Estimated by a model fitted to DFT

Within ML-HSE06, Cd substituting for Sn in the first coordination shell of the Cd_Sn substitutional defect in tetragonal rutile SnO2 is found to have a binding energy for Cd_Sn(-1) + Cd_Sn(0) → Cd_Sn–Cd_Sn(-1) of 1.1 eV.
Within ML-HSE06, a nearest-neighbor pair of a Fe_i interstitial and Mg at a Si site in α-quartz SiO2 is found to have an energy released by the reaction Mg_Si(-1) + Fe_i(+1) → Mg_Si–Fe_i(0) of 3.16 eV.
Within surrogate HSE06, a sulfur atom occupying a silicon site beside an O_Si substitution in zinc-blende SiGe (an ordered alloy) is found to have a binding energy when E_F lies at mid-gap of 0.95 eV.
The Li_Si-Sn_Si pair in beta-Si3N4 (space group P63/m) was studied in surrogate HSE06, where its binding energy with the Fermi level at mid-gap equals 0.1 eV.
One Si atom in place of a host Ga atom as a nearest neighbour of the Y_Ga substitutional defect in wurtzite GaN (space group P63mc) was studied in ML-HSE06, where its energy released by the reaction Si_Ga(+1) + Y_Ga(0) → Si_Ga–Y_Ga(+1) equals 0.14 eV.
A nearest-neighbor pair of yttrium substituting for titanium and lithium at a titanium site in anatase TiO2 was studied in ML-HSE06, where its binding energy when E_F lies at the conduction band's bottom equals -0.22 eV.
Within estimated HSE06, the Hf-on-In substitution and Si on the Zn sublattice side by side in crystalline InGaZnO4, with Ga and Zn ordered in rows is found to have a binding energy associated with Hf_In(+1) + Si_Zn(+2) → Hf_In–Si_Zn(+3) of -0.39 eV.
Within ML-predicted HSE06, one Sn atom in place of a host Hf atom directly beside N substituting for O in polar orthorhombic HfO2 is found to have a binding energy when E_F lies at mid-gap of 0.34 eV.